ML estimates for known or invented materials (not calculations):

Calculations on CaK2SnTe3 [R-3m] with ML-r²SCAN yield an ion-clamped dielectric constant (r²SCAN) of 6.86. Calculations on a neutral Ga vacancy defect in Ba2Ga9Rh3 [C2/c] (at the Ga-rich extreme) with ML-r²SCAN yield an E_f of 1.43 eV. With ML-r2SCAN+rVV10, we obtain for RuAl(110) on OsB2(110) (ruthenium diboride structure) (remark: this method failed a lab check) a work of separation of 4.29 J/m2. With an ML model of the study of a defect (r2SCAN+rVV10, against HSE06's band edges), we obtain for Co in an interstitial position in Au3CsK2Sb2 [R-3m] (remark: further charges may be stable) a defect formation energy at mid-gap under the most favorable growth conditions of 2.00 eV. With an ML model of a dielectric-dependent hybrid + SOC, we obtain for β-Al0.5In0.5GaO3/β-Al1.5In0.25Ga0.25O3 on β-Al1.5In0.5O3(010) (remark: this method failed a lab check) a CBM of β-Al1.5In0.25Ga0.25O3 relative to β-Al0.5In0.5GaO3 of 1.10 eV. With ML-r²SCAN, we obtain for O3PtZn (11-20) [P63cm] an ionization energy of 6.17 eV. With ML-r²SCAN, we obtain for the (11-1) surface of Nb6CrPo2Mo3O24 [Cm] a WF of 4.97 eV. With ML-r2SCAN+rVV10, we obtain for CuNb2RhSb2 (101) [I-42d] a surface energy of 1.82 J/m2.